Estimates, from a fitted model

# ML-estimated band gap [eV]; ML-estimated volume modulus [gigapascals]; ML-estimated enthalpy of formation ΔH_f [eV/atom]
Ag3S0.8O0.2Br | 1.2, 46, -0.26
Ca3SiBi2B4O14 | 4.1, 100, -2.7
Sn0.9Na0.1S2 | 2.1, 32, -0.54
TiS0.1O1.9 | 2.6, 180, -3.2
HBr0.85Cl0.15 (Cmc21) | 6.4, 7.2, -0.42
Ba0.8Mg0.2O | 4.2, 80, -2.9
HfTe0.72Se1.28 | 0.60, 36, -1.3
Ge0.7C0.3H4 | 7.2, 6.4, 0.10
NaAlS2 | 4.3, 34, -1.5
Cu3TaS3.9Se0.1 | 2.8, 45, -0.71
CrGeSe3 | 1.0, 41, -0.54
Rb3B6ClO10 | 6.8, 55, -2.6
CeTlSe2 | 1.6, 39, -1.6
Eu0.9Bi0.1FeO3 | 2.0, 170, -2.6
Sr2NiMo3Br4O10 | 2.4, 40, -2.1
K2SnHgTe4 | 1.1, 17, -0.63
Ca0.19Cd0.81PdF6 (R-3) | 2.9, 26, -1.9
As4GeTe4 | 0.62, 41, -0.08
La3AsS5Cl2 | 3.0, 48, -2.0
CsAg1.5Na3.5Te3 | 2.3, 19, -0.9
Cd3In3Cu3S11 | 1.5, 67, -0.63
CuInSe1.8As0.2 | 1.0, 56, -0.48
Zn4Ga4SnS11 | 3.0, 49, -0.9
Ba6Ni3Te3P4O28 | 3.6, 80, -2.4
Na2Ca3Ge6O16 | 5.0, 80, -2.4
Ca2SrAs2O8 | 5.3, 90, -2.6
Pd0.94Ni0.06S2 | 0.67, 43, -0.27
AuSn5Te8 | 0.39, 37, -0.22
Co1.79Cu0.21S2.8 | 0.26, 120, -0.52
MoS1.94Se0.06 | 1.8, 54, -1.0
NaSb3CaS6 | 1.7, 31, -0.8
BaCLi2 | 1.2, 30, 0.07